Task: estimate the ML-DFT (r2SCAN) result for the Ti host with H solute at T = 800 K.
Answer: Gibbs energy of GB segregation 0.01 eV

Q: What does ML-DFT (r2SCAN) give for the Cu host with Hg solute at T = 600 K?
A: The Gibbs energy of GB segregation is -0.53 eV.

Q: What does ML-DFT (r2SCAN) give for Br in Co at 600 K?
A: The Gibbs energy of GB segregation is -1.22 eV.

Q: What does ML-DFT (r2SCAN) give for Y in Ta at 850 K?
A: The Gibbs energy of GB segregation is -0.93 eV.

Task: estimate the ML-DFT (r2SCAN) result for the Ag host with In solute at T = 800 K.
Answer: Gibbs energy of GB segregation -0.11 eV

Q: What does ML-DFT (r2SCAN) give for the Al host with C solute at T = 800 K?
A: The Gibbs energy of GB segregation is -0.45 eV.

Q: What does ML-DFT (r2SCAN) give for Au in Cu at 400 K?
A: The Gibbs energy of GB segregation is -0.34 eV.

Task: estimate the ML-DFT (r2SCAN) result for Cl in Al at 900 K.
Answer: Gibbs energy of GB segregation -1.38 eV

Task: estimate the ML-DFT (r2SCAN) result for the Al host with Se solute at T = 800 K.
Answer: Gibbs energy of GB segregation -0.87 eV

Task: estimate the ML-DFT (r2SCAN) result for the Ag host with Li solute at T = 550 K.
Answer: Gibbs energy of GB segregation -0.09 eV